1. Li (110) deposited on rutile-type GeO2 (110): ML-r2SCAN+rVV10 with HSE06 band edges φBn 0.18 eV
2. Ag2Mo2O7 [P-1], Nb on Mo's site: ML-HSE06 (remark: further charges may be stable) ε(-/0) − Ev 0.60 eV
3. (100)-oriented orthorhombic Ga2WO4Cl2 surface [Cmmm]: ML-r2SCAN+rVV10 surface energy per unit area 0.37 J/m²
4. tetragonal Cs2MgHfO4 [I-4]: ML-PBE0 electronic contribution to the dielectric constant 2.89
5. amorphous Si42Sc27Sr24Ti7 oxynitride with 14% N: ML-r2SCAN (remark: a learned potential made the glass) predicted bandgap energy with band tails included 3.06 eV
6. triclinic ordered AgCd0.5Zn1.5GaS4 [P1], point defect Li_Cd: ML-r2SCAN with HSE06 band edges (remark: further charges may be stable) ε(-/0) − Ev 0.25 eV
7. a-B2O3-TeO2-Al2O3 (38.7 mol% TeO2 and 6.5 mol% Al2O3, balance B2O3): ML-r2SCAN (remark: a learned potential made the glass) static dielectric constant 7.01
8. trigonal HgSeS3 [P31], point defect Hg_S: ML-HSE06 (remark: further charges may be stable) ε(0/+) − Ev 1.08 eV
9. RbAgTe [P213]: ML-r2SCANh static dielectric constant κ 9.0
10. monoclinic calcium manganese pyrophosphate (CaMnP2O7) [P21/c]: ML-r2SCAN+U formation enthalpy -2.80 eV/atom
11. Nb2CS2/single-layer SnSe: ML-r2SCAN+rVV10 with HSE06 band edges (remark: this method failed a lab check) φBn 1.57 eV
12. K2CAsPO7 [P21/m]: ML-r2SCAN compression modulus 23.3 GPa
13. amorphous Hf71Al25Zr4 oxide: ML-r2SCAN+rVV10 (remark: a learned potential made the glass) formation energy per atom (E_form) -3.62 eV/atom
14. Zr2Ni12P7 [P-6]: ML-r2SCAN formation enthalpy -0.76 eV/atom
15. AlxGa1−xSb (x = 0.5625)/In0.625Al0.375As0.5625P0.4375 heterojunction grown on GaSb(001): ML-HSE06 + SOC (remark: this method failed a lab check) band offset CBM(second layer) − CBM(first layer) -0.71 eV
16. orthorhombic CeMgScSe4 [Imma]: ML-r2SCAN+rVV10 (remark: without LO-TO splitting) top zone-centre optical mode 288 1/cm